Estimates for ideal, clean interfaces

Q: What does ML-r²SCAN+rVV10 give for Pnma HfSi(001) on Pm-3m LaMg(110)?
A: The work of separation is 2.2 J m-2.

Task: estimate the ML-r²SCAN+rVV10 result for the orthorhombic NaAlF4(010)/rhombohedral KHoS2(0001) interface.
Answer: work of separation 0.47 J m-2

Task: estimate the ML-r²SCAN+rVV10 result for R-3m Pt2Te3(0001) on P6/mmm YSi2(10-11).
Answer: work of separation 0.63 J m-2

Task: estimate the ML-r²SCAN+rVV10 result for P63/mmc Ti3Al(10-10) on P-3m1 TiS2(0001) (remark: this method failed a lab check: work of separation).
Answer: work of separation 3.02 J m-2

Q: What does ML-r²SCAN+rVV10 give for the hexagonal PtSb(10-11)/cubic Co(111) interface?
A: The work of separation is 2.9 J m-2.

Task: estimate the ML-r²SCAN+rVV10 result for the cubic HoMg(110)/orthorhombic Zr3AlN(001) interface.
Answer: work of separation 2.43 J m-2

Q: What does ML-r²SCAN+rVV10 give for the hexagonal Ti(10-10)/trigonal Ag2F(10-10) interface?
A: The work of separation is 3.9 J m-2.

Q: What does ML-r²SCAN+rVV10 give for the cubic NdHg(100)/orthorhombic Pd7Se4(100) interface?
A: The work of separation is 3.65 J m-2.

Task: estimate the ML-r²SCAN+rVV10 result for Pm-3m NbIr3(111) on Pmc21 AlInN2(010) [wurtzite (10-10)] (remark: this method failed a lab check: work of separation).
Answer: work of separation 2.8 J m-2

Task: estimate the ML-r²SCAN+rVV10 result for the trigonal Ag2BaS2(0001)/tetragonal CuGaS2(110) interface.
Answer: work of separation 0.65 J m-2

Task: estimate the ML-r²SCAN+rVV10 result for the orthorhombic TaB(010)/orthorhombic Ca2Ge(100) interface (remark: this method failed a lab check: work of separation).
Answer: work of separation 1.7 J m-2

Q: What does ML-r²SCAN+rVV10 give for I4/mcm CuAl2(211) on Pm-3m ScF3(110) (remark: this method failed a lab check: work of separation)?
A: The work of separation is 0.52 J m-2.